Machine-learning estimates for known or invented materials (not simulated directly).

ML-r2SCAN run on monoclinic Au₆ZnSn (C2/m, #12) finished: L* value = 88.2
ML-r2SCAN run on cubic IrPt₆AuSi₄ (P4̄3m, #215) finished: L* value = 77.2
ML-r2SCAN run on orthorhombic Mg₂ZrZn₄ (Immm, #71) finished: L* value = 82.6
ML-r2SCAN run on tetragonal ScCu₃Ga₂ (P4/mmm, #123) finished: L* value = 77.9
ML-r2SCAN run on orthorhombic Zr₆TaHf₅ (Immm, #71) finished: L* value = 76.5
ML-r2SCAN run on cubic Ba₂Pd₂As (Fm3̄m, #225) finished: L* value = 70.9
ML-r2SCAN run on monoclinic Ca₂Mn₂Cl₃ (C2/m, #12) finished: L* value = 60.0
ML-r2SCAN run on Heusler Rh₂MnSi finished: L* value = 72.4
ML-r2SCAN run on tetragonal BaGa₃Ge (I4mm, #107) finished: L* value = 81.7
ML-r2SCAN run on tetragonal SmAsSe (P4/nmm, #129) finished: L* value = 68.3
ML-r2SCAN run on monoclinic Y₂Ge₃Ga₂ (C2/m, #12) finished: L* value = 78.9
ML-r2SCAN run on orthorhombic CaRhGa₃ (Cmcm, #63) finished: L* value = 80.1